Estimated by a model fitted to DFT

Within ML-estimated r²SCAN+rVV10, a film of hexagonal SrCuAs (0001) on β-PbF2 (111) is found to have a work of separation of 1 J/m2.
a film of L10 MnPt (110) on C15 YPt2 (110) was studied in ML-estimated r²SCAN+rVV10, where its work of separation equals 3.3 J/m2.
a film of hexagonal ZrNi3 (10-10) on rhombohedral As (0001) was studied in ML-estimated r²SCAN+rVV10, where its work of separation equals 2.1 J/m2.
Within ML-estimated r²SCAN+rVV10, a film of cubic TmAu (110) on cubic CoSi (110) is found to have a work of separation of 2.9 J/m2.
P63/mmc Ti2GaN(0001) on P3121 BeF2(10-10) was studied in ML-estimated r²SCAN+rVV10 (remark: this method failed a lab check: work of separation), where its work of separation equals 1.5 J/m2.
a film of C40 TaGe2 (10-10) on L12 ScRh3 (100) was studied in ML-estimated r²SCAN+rVV10, where its work of separation equals 4.7 J/m2.
Within ML-estimated r²SCAN+rVV10, Na(110) on YB6(111) (calcium hexaboride structure) (remark: this method has passed no lab check, and failed one on pairs that react) is found to have a work of separation of 0.9 J/m2.
Within ML-estimated r²SCAN+rVV10, a film of cubic TiRu (111) on C15 LuIr2 (100) is found to have a work of separation of 4.5 J/m2.
Within ML-estimated r²SCAN+rVV10, a film of tetragonal AgLaOS (102) on cubic GaSb (100) is found to have a work of separation of 0.8 J/m2.
a film of delafossite PtCoO2 (0001) on orthorhombic Ca2Sn (100) was studied in ML-estimated r²SCAN+rVV10 (remark: this method failed a lab check: work of separation), where its work of separation equals 4 J/m2.
Within ML-estimated r²SCAN+rVV10, P63/mmc Ru(0001) on Im-3m K(111) is found to have a work of separation of 1.3 J/m2.
a film of orthorhombic Pd2B (110) on cubic LaPb3 (110) was studied in ML-estimated r²SCAN+rVV10, where its work of separation equals 2.2 J/m2.